Machine-learning estimates, not calculations

Compound & Method & Remark & W_sep [J/m^2] \\
\hline
NbRh3(110) [Pm-3m] on top of PrMg(110) [Pm-3m] & ML-r²SCAN+rVV10 & - & 3.94 \\
ScPt(110) [Pm-3m] on top of CsF(100) [Fm-3m] & ML-r²SCAN+rVV10 & this method failed a lab check: work of separation & 0.71 \\
TiSi2(111) [Fddd] on top of YAg(100) [Pm-3m] & ML-r²SCAN+rVV10 & - & 2.96 \\
P63/mmc Mg(0001) on I41/amd Sn(100) & ML-r²SCAN+rVV10 & - & 1.2 \\
I4/mcm W2B(211) on Pn-3m Cu2O(110) & ML-r²SCAN+rVV10 & this method failed a lab check: work of separation & 2.99 \\
P4/mmm TiAlN2(110) [rock salt (100)] on Pm-3m FeCo(110) & ML-r²SCAN+rVV10 & - & 2.4 \\
Bi(0001)/Si3N4(10−10) (α-silicon nitride structure) stack & ML-r²SCAN+rVV10 & this method failed its lab check & 0.66 \\
Hf2Ge(101) [I4/mcm] on top of Zr2Si(101) [I4/mcm] & ML-r²SCAN+rVV10 & - & 3.82 \\
Zr(0001)/TiSi-terminated Ti5Si3(0001) (Mn5Si3 type) stack & ML-r²SCAN+rVV10 & this method has passed no lab check, and failed one on pairs that react & 3.6 \\
P63/mmc Hf(10-10) on P4/mmm MnIr(112) & ML-r²SCAN+rVV10 & - & 4.61 \\
Ti5Al2C3(0001) [R-3m] on top of Ga2Te5(100) [I4/m] & ML-r²SCAN+rVV10 & this method failed a lab check: work of separation & 2.83 \\
SrZn2P2(0001) [P-3m1] on top of SrY2O4(001) [Pnma] & ML-r²SCAN+rVV10 & - & 0.98 \\
LaSb5O12(10-14) [R-3m] on top of Rb2PbCl6(110) [Fm-3m] & ML-r²SCAN+rVV10 & - & 0.37 \\
Li3Sb(111) [Fm-3m] on top of ScTaO4(010) [P2/c] & ML-r²SCAN+rVV10 & - & 0.89 \\
SrTa2O6(100) [Pnma] on top of Sb2S3(100) [Pnma] & ML-r²SCAN+rVV10 & - & 0.56 \\
MnPt(110) [P4/mmm] on top of NiSb(10-10) [P6_3/mmc] & ML-r²SCAN+rVV10 & - & 2.3 \\
TaSi2(0001) [P6_422] on top of ZnSe(111)B [F-43m] & ML-r²SCAN+rVV10 & this method failed a lab check: work of separation & 1.26 \\
TiSi2(021) [Cmcm] on top of LiI(111) [Fm-3m] & ML-r²SCAN+rVV10 & this method failed a lab check: work of separation & 0.42 \\
P4/mbm Hf3Si2(100) on C2/m As2Te3(201) & ML-r²SCAN+rVV10 & this method failed a lab check: work of separation & 2.36 \\
Fd-3m ScNi2(110) on I41/a CaWO4(112) & ML-r²SCAN+rVV10 & this method failed a lab check: work of separation & 1.37 \\
Ni3Si(100) [Pm-3m] on top of FeSn(20-21) [P6/mmm] & ML-r²SCAN+rVV10 & - & 3.49 \\
P42/mnm RuO2(101) on P21/c Pd7Se2(001) & ML-r²SCAN+rVV10 & - & 1.53 \\
CsAgO(110) [I4/m] on top of AgCuS(010) [Cmcm] & ML-r²SCAN+rVV10 & - & 0.41 \\
P6/mmm YSi2(11-20) on I41/amd Sn(110) & ML-r²SCAN+rVV10 & - & 1.17 \\
Al(100) [Fm-3m] on top of In2Ge2O7(111) [C2/m] & ML-r²SCAN+rVV10 & this method failed a lab check: work of separation & 2.3 \\
Na(110)/YB6(111) (calcium hexaboride type) stack & ML-r²SCAN+rVV10 & this method has passed no lab check, and failed one on pairs that react & 0.86 \\
HfGeO4(001) [I4_1/a] on top of ZrO2(110) [Fm-3m] & ML-r²SCAN+rVV10 & - & 2.65 \\
Pm-3m ScPt3(100) on P-4m2 AlInAs2(001) [zincblende (100)] & ML-r²SCAN+rVV10 & this method failed a lab check: work of separation & 2.21 \\
Fm-3m Rb2Se(111) on I-42d AgAlS2(103) & ML-r²SCAN+rVV10 & - & 0.44 \\
WC(10-11) [P-6m2] on top of LaNbO4(010) [C2/c] & ML-r²SCAN+rVV10 & this method failed a lab check: work of separation & 1.82 \\
TiO2(100) [P4_2/mnm] on top of CuAlTe2(001) [I-42d] & ML-r²SCAN+rVV10 & - & 0.21 \\
VTc(100) [Pm-3m] on top of NiB(010) [Cmcm] & ML-r²SCAN+rVV10 & - & 5.38 \\